Estimates from a network trained on simulations for possibly hypothetical materials:

formula; symmetry; functional; reflectivity for light of wavelength 450 nm [%]
nickel palladium arsenide NiPd3As8; R-3, No. 148; ML-DFT (r2SCAN); 60.1
HoHg intermetallic; Pm-3m, No. 221; ML-DFT (r2SCAN); 52.1
Cu2Sb2MoIr2Pt12; Ima2; ML-DFT (r2SCAN); 62.5
Ca2La2Rh3Au intermetallic; Imm2, No. 44; ML-DFT (r2SCAN); 50.2
La2Rh4PbAs3; P-4m2; ML-DFT (r2SCAN); 42.4
Tm2Zn2SiSn13Ge2; P-3m1, No. 164; ML-DFT (r2SCAN); 65.8
Pu2Pd4In3Sn intermetallic; P-4m2, No. 115; ML-DFT (r2SCAN); 42.8
Ti3In3Cu2C4; Cc; ML-DFT (r2SCAN); 48.7